Crystal, Symmetry, Theory, Long-wavelength refractive index
AgSr₂F₇, P1̄, ML-r2SCAN shifted to the HSE06 gap, 1.68